Learned estimates of DFT results for known or invented materials (not calculations).

ML-RPBE run on Fe4SbP3 [Pc, #7], (100) facet finished: adsorption energy of atomic chlorine at the GGA-RPBE level = -0.61 eV
ML-DFT (r2SCAN) run on LuFe2Cu [R-3m, #166], (0001) facet finished: r²SCAN adsorption energy of NH3 = -0.99 eV
an ML model of the study of adsorption in HSE06 (starting from r2SCAN's structures) run on Li4Zr3S8 [P4132, #213], (520) facet finished: adsorption energy E_ads of H at the HSE06 level = 0.30 eV
ML-DFT (r2SCAN) run on GaTe12 [R-3m, #166], (0001) facet finished: energy of fluorine adsorption with the regularized-restored SCAN (r²SCAN) functional = 0.27 eV
ML-RPBE run on Ga4AsP3 [I-42m], (102) surface finished: adsorption energy of atomic oxygen at the GGA-RPBE level = 0.80 eV
ML-RPBE run on PrLiGe2 [Cmcm, #63], (221) facet finished: adsorption energy of atomic nitrogen at the GGA-RPBE level = 0.01 eV
an ML model of the study of adsorption in HSE06+D4 (starting from r2SCAN's structures) run on PdFeGa3 [R-3m, #166], (0001) facet finished: H adsorption energy (HSE06+D4) = -0.40 eV
ML-RPBE run on Hf3TiC4 [Cmmm, #65], (201) facet finished: adsorption energy of atomic hydrogen at the GGA-RPBE level = -0.51 eV
ML-RPBE run on LuVO4 [I41/a], (001) surface finished: adsorption energy of atomic chlorine at the GGA-RPBE level = 1.01 eV
ML-RPBE run on NiPdO3 [Cmmm, #65], (021) facet finished: adsorption energy of atomic carbon at the GGA-RPBE level = 2.93 eV
an ML model of the study of adsorption in HSE06 (starting from r2SCAN's structures) run on BaLaAlO4 [P212121], (011) surface finished: adsorption energy E_ads of F at the HSE06 level = -0.49 eV
ML-RPBE run on RbBe2CrF8 [R-3, #148], (02-21) facet finished: adsorption energy of atomic hydrogen at the GGA-RPBE level = 0.13 eV